* Gd3Ga5O12(110)/Ni3S2(01-12), fit 4: ML-r²SCAN+rVV10 (remark: this method failed a lab check) work of interfacial separation 1.6 J/m^2
* NiS(11-20)/cubic C(110), fit 3: ML-r²SCAN+rVV10 (remark: this method failed a lab check) work of interfacial separation 2.5 J/m^2